These calculated values have been blurred a little, so none is exact

cubic Y2O3 (Ia-3), nearest-neighbor pair of a Si atom occupying an Y site and F in place of one O atom / approximate HSE06 / binding energy (positive if they attract) (F_O(+1) + Si_Y(+1) → F_O–Si_Y(+2)): 0.6 eV